Estimated by a model fitted to DFT

{"compound": "4H-SiC", "space_group": "#186", "system": "diffusion of the Ti_C-V_C complex, charge state -1", "method": "ML-estimated r²SCAN", "migration barrier [eV]": 4.38}
{"compound": "monoclinic HfO2", "system": "Be replacing Hf adjacent to W replacing Hf (Be_Hf–W_Hf)", "method": "estimated HSE", "pair binding energy (positive means attraction) for (Be_Hf-W_Hf)^{2-} formed from Be_Hf^{2-} + W_Hf^{0} [eV]": 0.19}
{"compound": "MgO", "space_group": "#225", "system": "C replacing Mg adjacent to an interstitial K atom (C_Mg–K_i)", "method": "ML-HSE", "pair binding energy (positive means attraction) for neutral defects [eV]": 2.4}
{"compound": "quartz (SiO2)", "space_group": "#154", "system": "Sc replacing Si adjacent to Zr replacing Si (Sc_Si–Zr_Si)", "method": "ML-predicted HSE", "pair binding energy (positive means attraction) for Fermi energy at the valence band edge [eV]": 0.67}
{"compound": "diamond cubic Si", "space_group": "#227", "system": "interstitial Ni atom adjacent to a Si self-interstitial (Ni_i–Si_i)", "method": "surrogate HSE", "pair binding energy (positive means attraction) for (Ni_i-Si_i)^{-} formed from Ni_i^{0} + Si_i^{-} [eV]": 0.84}
{"compound": "sinoite (Si2N2O)", "system": "Hf replacing Si adjacent to I replacing N (Hf_Si–I_N)", "method": "surrogate HSE", "pair binding energy (positive means attraction) for Fermi energy at the valence band edge [eV]": 0.68}
{"compound": "cubic BAs", "space_group": "F-43m", "system": "Se on As's site next to interstitial Fe", "method": "surrogate HSE", "pair binding energy (positive means attraction) for (Se_As-Fe_i)^{-} formed from Se_As^{-} + Fe_i^{0} [eV]": 0.52}
{"compound": "wurtzite GaN", "space_group": "#186", "system": "Hf replacing Ga adjacent to Hf replacing Ga (Hf_Ga–Hf_Ga)", "method": "ML-HSE", "pair binding energy (positive means attraction) for (Hf_Ga-Hf_Ga)^{+} formed from Hf_Ga^{+} + Hf_Ga^{+} + e⁻ [eV]": -0.17}
{"compound": "diamond-cubic C", "space_group": "#227", "system": "diffusion of the Mg_C-V_C complex, charge state -2", "method": "surrogate r²SCAN", "migration barrier [eV]": 8.14}
{"compound": "β-Ga2O3", "space_group": "#12", "system": "Fe_i diffusion, charge state 0", "method": "surrogate r²SCAN", "migration barrier [eV]": 0.24}
{"compound": "rhombohedral perovskite AlLaO3", "system": "As replacing La adjacent to Sr replacing La (As_La–Sr_La)", "method": "ML-estimated HSE", "remark": "shallow levels aren't counted", "(3-/5-) thermodynamic transition level above the valence band edge [eV]": 5.07}
{"compound": "wurtzite ZnO", "space_group": "#186", "system": "P replacing O adjacent to an interstitial Li atom (P_O–Li_i)", "method": "surrogate HSE", "pair binding energy (positive means attraction) for (P_O-Li_i)^{0} formed from P_O^{-} + Li_i^{+} [eV]": 0.76}
{"compound": "rutile SnO2", "space_group": "#136", "system": "C replacing Sn adjacent to Mg replacing Sn (C_Sn–Mg_Sn)", "method": "ML-predicted HSE", "remark": "shallow levels aren't counted", "(+/0) thermodynamic transition level above the valence band edge [eV]": 0.69}
{"compound": "rutile TiO2", "space_group": "P42/mnm", "system": "La on Ti's site next to a vacancy of O", "method": "ML-predicted HSE", "pair binding energy (positive means attraction) for (La_Ti-V_O)^{+} formed from La_Ti^{-} + V_O^{2+} [eV]": 0.39}
{"compound": "zincblende InP", "space_group": "#216", "system": "diffusion of the Ga_P-V_P complex, charge state +1", "method": "ML-estimated r²SCAN", "migration barrier [eV]": 2.27}
{"compound": "zinc-blende ZnSe", "space_group": "F-43m", "system": "Ge on Zn's site next to P on Se's site", "method": "ML-HSE", "pair binding energy (positive means attraction) for (Ge_Zn-P_Se)^{-} formed from Ge_Zn^{0} + P_Se^{-} [eV]": 0.48}
{"compound": "alpha-quartz GeO2", "system": "N replacing O adjacent to an interstitial Ni atom (N_O–Ni_i)", "method": "ML-HSE", "pair binding energy (positive means attraction) for Fermi energy at mid-gap [eV]": 1.7}
{"compound": "zinc-blende CdTe", "space_group": "F-43m", "system": "C on Cd's site next to Cl on Te's site", "method": "surrogate HSE", "pair binding energy (positive means attraction) for (C_Cd-Cl_Te)^{3+} formed from C_Cd^{2+} + Cl_Te^{+} [eV]": -0.32}
{"compound": "alpha-Al2O3", "space_group": "R-3c", "system": "Mo on Al's site next to interstitial Li", "method": "surrogate HSE", "remark": "shallow levels aren't counted", "(-/2-) thermodynamic transition level above the valence band edge [eV]": 7.66}
{"compound": "β-Si3N4", "space_group": "P63/m", "system": "B on Si's site next to C on N's site", "method": "ML-HSE", "pair binding energy (positive means attraction) for (B_Si-C_N)^{-} formed from B_Si^{-} + C_N^{0} [eV]": 0.25}
{"compound": "hexagonal BN", "system": "B-on-N antisite adjacent to Cl replacing N (B_N–Cl_N)", "method": "ML-predicted HSE", "remark": "shallow levels aren't counted", "(2+/+) thermodynamic transition level above the valence band edge [eV]": 1.33}
{"compound": "cubic Sc2O3", "space_group": "Ia-3", "system": "F on O's site next to interstitial Na", "method": "ML-HSE", "pair binding energy (positive means attraction) for (F_O-Na_i)^{0} formed from F_O^{-} + Na_i^{+} [eV]": 0.73}
{"compound": "monoclinic ZrO2", "space_group": "P21/c", "system": "vacancy of O next to interstitial Mn", "method": "ML-predicted HSE", "pair binding energy (positive means attraction) for (V_O-Mn_i)^{4+} formed from V_O^{2+} + Mn_i^{2+} [eV]": -0.3}
{"compound": "zinc-blende SiGe", "space_group": "F-43m", "system": "Ga on Ge's site next to O on Si's site, an ordered alloy", "method": "ML-predicted HSE", "pair binding energy (positive means attraction) for Fermi energy at mid-gap [eV]": 0.88}
{"compound": "hafnon (HfSiO4)", "system": "B replacing Si adjacent to Ge replacing Si (B_Si–Ge_Si)", "method": "ML-estimated HSE", "pair binding energy (positive means attraction) for (B_Si-Ge_Si)^{-} formed from B_Si^{-} + Ge_Si^{0} [eV]": 0.1}
{"compound": "diamond-cubic Ge", "space_group": "Fd-3m", "system": "Be on Ge's site next to Se on Ge's site", "method": "surrogate HSE", "pair binding energy (positive means attraction) for (Be_Ge-Se_Ge)^{0} formed from Be_Ge^{2-} + Se_Ge^{2+} [eV]": 1.37}
{"compound": "hexagonal La2O3", "space_group": "P-3m1", "system": "C on O's site next to Y on La's site", "method": "surrogate HSE", "remark": "shallow levels aren't counted", "(-/2-) thermodynamic transition level above the valence band edge [eV]": 3.65}
{"compound": "zincblende AlAs", "space_group": "#216", "system": "Te replacing As adjacent to an interstitial F atom (Te_As–F_i)", "method": "surrogate HSE", "pair binding energy (positive means attraction) for neutral defects [eV]": 2.4}
{"compound": "bixbyite In2O3", "system": "As replacing O adjacent to Hf replacing In (As_O–Hf_In)", "method": "estimated HSE", "pair binding energy (positive means attraction) for neutral defects [eV]": 1.08}
{"compound": "w-AlN", "system": "Sc replacing Al adjacent to an interstitial Mn atom (Sc_Al–Mn_i)", "method": "ML-predicted HSE", "pair binding energy (positive means attraction) for (Sc_Al-Mn_i)^{2+} formed from Sc_Al^{0} + Mn_i^{2+} [eV]": 0.29}